Task: estimate the ML-r²SCAN+rVV10 result for the BeCa2O3(130) surface (space group Cmcm).
Answer: ionization potential (IP) 4.27 eV